Estimates from a network trained on simulations (not simulated directly).

Compound & Space group & Functional & Interband ε2 (1.5 eV) \\
\hline
LaLiCu & P6222 & ML-r2SCAN meta-GGA & 25.0 \\
Ba8Sr8Mg4ZnAu & Immm & ML-r2SCAN meta-GGA & 13.2 \\
Co4In4ZnLa3Ca & P-6 & ML-r2SCAN meta-GGA & 27.4 \\
Re4In2Sn & R-3m & ML-r2SCAN meta-GGA & 26.7 \\
Ca8MgGa2 & Immm & ML-r2SCAN meta-GGA & 20.1 \\
ScAl6GeP3 & P-6 & ML-r2SCAN meta-GGA & 24.8 \\
SnRu5Y2P2 & P4/mbm & ML-r2SCAN meta-GGA & 18.9 \\
TaLi4Se2S3 & Cmcm & ML-r2SCAN+rVV10 & 0.74 \\
CuZr2Si & P21/m & ML-r2SCAN meta-GGA & 17.8 \\
Rh6PtZn4Mg & P-3m1 & ML-r2SCAN meta-GGA & 23.2 \\
Al2RhZn & C2/m & ML-r2SCAN meta-GGA & 21.6 \\
AuPt2Ru10Sn2FeZr & R-3m & ML-r2SCAN meta-GGA & 47.4 \\
PtCo6Ir2 & C2/m & ML-r2SCAN meta-GGA & 36.9 \\
CoSiNi3Rh & P21 & ML-r2SCAN meta-GGA & 35.4 \\
V2ScY2 & P4/mbm & ML-r2SCAN meta-GGA & 24.9 \\
Y4NiGe8 & Pmm2 & ML-r2SCAN meta-GGA & 20.6 \\